Sr₁₁Ca (P4/mmm) | ML-r2SCAN | estimated band gap 0.00 eV